Surrogate-model predictions

At the ML-estimated r2SCAN+rVV10 level, R-3m PdCoO2 (01-12) with a P4/mmm CuAu (001) overlayer shows a work per unit area to separate the interface into two free surfaces of 2.32 J/m². According to ML-estimated r2SCAN+rVV10, Fd-3m NdPt2 (100) with a P2_1/c Pd7Se2 (001) overlayer has a work per unit area to separate the interface into two free surfaces of 3.34 J/m². At the ML-estimated r2SCAN+rVV10 level, Pnnm RuSb2 (101) with a Pm-3m Ni3Ge (100) overlayer (remark: this method failed a lab check: work of separation) shows a work per unit area to separate the interface into two free surfaces of 3.36 J/m². According to ML-estimated r2SCAN+rVV10, an AgMg (110)/Y-terminated YB2 (11−21) stack (remark: this method has passed no lab check, and failed one on pairs that react) has a reversible work per unit area to separate the interface into two free surfaces of 1.54 J/m². At the ML-estimated r2SCAN+rVV10 level, I-4 ZnGa2Te4 (100) with an I-4 Zr3Te (110) overlayer (remark: this method failed a lab check: work of separation) shows a work per unit area to separate the interface into two free surfaces of 2.51 J/m². At the ML-estimated r2SCAN+rVV10 level, F-43m CdTe(100) on Pm-3m KHgF3(100) shows a work per unit area to separate the interface into two free surfaces of 1.17 J/m². According to ML-estimated r2SCAN+rVV10, Fd-3m ScNi2 (111) with a Fd-3m SrPd2 (111) overlayer has a work per unit area to separate the interface into two free surfaces of 2.56 J/m². According to ML-estimated r2SCAN+rVV10, Cmcm CaAg (001) with a Pm-3m ThTe (110) overlayer has a work per unit area to separate the interface into two free surfaces of 1.53 J/m². According to ML-estimated r2SCAN+rVV10, R-3m GaGeTe(0001) on I4/mmm Ba3In2O6(001) has a work per unit area to separate the interface into two free surfaces of 0.28 J/m². According to ML-estimated r2SCAN+rVV10, I4/mmm Y2BiO2(001) on Pnnm Pd2B(010) has a work per unit area to separate the interface into two free surfaces of 2.75 J/m². According to ML-estimated r2SCAN+rVV10, a Zr (0001)/BaO (001) stack (remark: this method failed a lab check: a work of adhesion's change between two substrates) has a reversible work per unit area to separate the interface into two free surfaces of 1.6 J/m². According to ML-estimated r2SCAN+rVV10, a CoAl (110)/RuB2 (210) stack (remark: this method has passed no lab check, and failed one on pairs that react) has a reversible work per unit area to separate the interface into two free surfaces of 3.7 J/m². At the ML-estimated r2SCAN+rVV10 level, Fm-3m HfN (100) with an Im-3m Fe (100) overlayer shows a work per unit area to separate the interface into two free surfaces of 2.81 J/m². According to ML-estimated r2SCAN+rVV10, I4/mmm Y2BiO2 (001) with a Cmcm ScSi (111) overlayer has a work per unit area to separate the interface into two free surfaces of 1.83 J/m². At the ML-estimated r2SCAN+rVV10 level, P-3m1 Pr2O3 (0001) with a P6_3/mmc Ti2AlC (0001) overlayer (remark: this method failed a lab check: work of separation) shows a work per unit area to separate the interface into two free surfaces of 2.27 J/m². At the ML-estimated r2SCAN+rVV10 level, Pm-3m TmIn3 (110) with a P6_3/mmc Re (0001) overlayer shows a work per unit area to separate the interface into two free surfaces of 2.81 J/m².